Surrogate-model predictions

surrogate r²SCAN+rVV10 predicts that C2/m NbTe2(20-1) on P-3m1 MgCl2(0001) (remark: this method failed a lab check: work of separation) has a work of separation of 0.2 J m⁻².

surrogate r²SCAN+rVV10 predicts that a film of TaN(10-10) [P-6m2] on cubic PbF2(111) (remark: this method failed a lab check: work of separation) has a work of separation of 0.8 J m⁻².

surrogate r²SCAN+rVV10 predicts that Cu(001) deposited on zircon-structured YPO4(100) (remark: this method failed a lab check: a work of adhesion's change between two substrates) has a work of separation of 0.8 J m⁻².

surrogate r²SCAN+rVV10 gives Fd-3m ZnRh2O4(110) on Imma BaPbO3(001) a work of separation of 2.7 J m⁻².